Estimates, from a fitted model

# ML-estimated volume per atom [Å³]; ML-estimated formation enthalpy [eV/atom]
K2Si0.02Ca0.98C2O6: 13.8 -2.25
Ca4GdAl3O10: 13.0 -3.48
AgH4SeNO4: 10.9 -0.58
NaSm4Ru3O12: 12.2 -2.55
Ge3O8Ta: 10.3 -2.24
CeGeS2O: 21 -2.02
Rb2AuF6: 17.5 -2.04
BeMgNiH4: 8.6 -0.20
NbSnMg: 20 -0.25
K2CrCoO4: 15.7 -1.88
Yb3Ge3Pt2: 19.9 -1.00
H2C4SNClO2: 13.4 -0.21
Ca6Al2Ni3Mo3O21: 11.3 -2.64
PrFe3(BO3)4: 10.1 -2.47
YBP2Li5NO9: 10.4 -2.69
Rb4Al9Se9: 28 -1.06
FeCoAg2H7 (C2/c): 8.4 0.10
Zr0.95V0.05B2: 10.1 -1.05
NaRb2BAs2 (C2/m): 31 -0.43
RbCd0.3Ca0.7F3 (Pm-3m): 17.5 -3.41
Al11Ru4O24 (C2/c): 9.3 -2.70
DySnH5IO4F: 13.8 -1.67
NaHgP2HO7Cl: 13.2 -1.89
C6V2F3: 11.7 -0.86
NaY2Te2Cl3: 29 -2.05
CsPb3Se4Br2: 33 -0.74
K2NaTmF6: 16.1 -3.61
Mn2O4Br5: 23 -0.98
Ca2ZrGe2O8: 13.2 -2.91
Ca2MnIrO6: 10.9 -2.26
LiCa2Al7: 20 -0.27
SbH2ONF10: 12.7 -1.58